Approximate values from a learned model for possibly hypothetical materials (not first-principles results):

- Ba2GaO3 (Cmc21, No. 36): ML-r²SCANh static dielectric constant κ 15.6
- Na2AlAgH6 (P-3m1, No. 164): ML-r2SCAN estimated bandgap 2.33 eV
- Si29B46Fe16Ni9 glass: ML-r2SCAN (remark: a learned potential made the glass) density ρ 5.11 g/cm3
- InGaAs2 (P-4m2), Cu on Ga's site: an ML model of the study of a defect (r²SCAN+rVV10, against HSE06's band edges, with one trapped carrier's self-interaction removed) (remark: further charges may be stable) defect formation enthalpy at mid-gap EF under the growth conditions most favourable to the defect 0.98 eV
- CsKHf4Ta4N10 (P2/m): ML-r2SCAN shear modulus μ 94 GPa
- HfN (P63/mmc), (11-24) surface: ML-PBEsol E_vac − EF 3.50 eV
- 66.7ZrO2-27.5HfO2-5.8Nb2O5 glass (mol%): ML-r²SCAN with HSE06's shift (remark: a learned potential made the glass; this method failed a lab check) estimated Tauc band gap 4.56 eV
- AcHfTaN4 (Amm2): ML-r²SCAN, quasi-harmonic to first order direction-averaged linear expansion coefficient αL(300 K) computed with the r2SCAN functional 7.0 ×10⁻⁶ K⁻¹